## RbErP2O7 in P21/c, N on O's site
ML-HSE results
remark: further charges may be stable; 4f levels left out
transition level above valence band (+1/0): 1.05 eV

## a-Ge$_{25}$Si$_{7}$Sb$_{6}$Te$_{13}$Se$_{49}$
ML-HSE results
remark: a learned potential made the glass
predicted gap without tail states: 1.93 eV

## K$_{2}$Rb$_{3}$Mo$_{2}$H$_{15}$ in No. 186
ML-r²SCAN results
energy of formation: -0.25 eV/atom

## Be$_{2}$GeO$_{4}$ in No. 139
ML-r²SCAN results
remark: without LO-TO splitting
top optical phonon: 881 cm-1

## Ba$_{2}$Sr$_{4}$F$_{15}$ in No. 166
ML-HSE results
electronic permittivity: 2.75

## Ni(001) on C(0001) (graphite structure)
ML-r2SCAN+rVV10 results
remark: this method failed a lab check
work of separation: 0.72 J/m²

## Mg$_{2}$Mn$_{4}$Si$_{3}$O$_{12}$ in No. 5, at 300 K
ML-r2SCAN+U results
isotopically pure lattice thermal conductivity: 3.03 W/(m K)

## Ca$_{2}$HfSi$_{4}$O$_{12}$ in No. 11, (010) face, from the bulk band edges
ML-r²SCAN results
ionization energy: 7.18 eV

## a-Ge$_{26}$Sb$_{16}$S$_{58}$
ML-HSE results
remark: a learned potential made the glass
predicted gap without tail states: 2.42 eV

## amorphous Hf64Ga36 oxide
ML-r2SCAN+rVV10 results
remark: a learned potential made the glass
formation energy: -3.17 eV/atom

## ZnCu2GeS2Se2 in C2, #5, neutral Cu vacancy defect (Vac_{Cu}), copper-rich environment
ML-r²SCAN results
defect formation energy: 0.32 eV

## 1L WS$_{2}$–a-Zr$_{0.6}$Ge$_{0.4}$O$_{2}$ interface
ML-r2SCAN with hybrid band edges results
remark: a learned potential made the glass; this method failed a lab check
electron barrier: 1.19 eV

## LiNb$_{2}$S$_{4}$ in No. 164
ML-r²SCAN results
energy of formation: -1.33 eV/atom

## Sc$_{6}$WO$_{12}$ in No. 148, point defect $\mathrm{W_{Sc}}$, in the growth that favours it most
ML-r2SCAN with HSE06 band edges results
remark: further charges may be stable
formation energy with Fermi level in mid gap: -1.98 eV

## CaAu$_{11}$Ge in No. 12
ML-r2SCAN+D4 results
shear modulus: 17.2 GPa

## Y$_{2}$O$_{3}$(110)/Pt(001) interface
ML-r2SCAN+rVV10 with HSE06 band edges results
electron barrier: 2.96 eV